ML estimates for materials that may not exist.

ZnTe (zinc telluride) [Pnma], (1 0 0) slab by ML-r²SCAN+rVV10 → estimated surface gap 1.28 eV
Y9In4Co3Ni3Sn2 [P21/m] by ML-r2SCAN → r.m.s. Fermi speed 2.35 ×10⁵ m/s
InP/Ga<sub>0.5</sub>Al<sub>0.5</sub>Sb heterojunction, pseudomorphic on InP(001) by ML-HSE06+SOC → estimated bandgap of Al<sub>0.5</sub>Ga<sub>0.5</sub>Sb 0.92 eV
C10H9Br2N3O5 [P-1] by ML-r²SCAN+rVV10 shifted to the HSE06 gap → n<sub>∞</sub> 1.81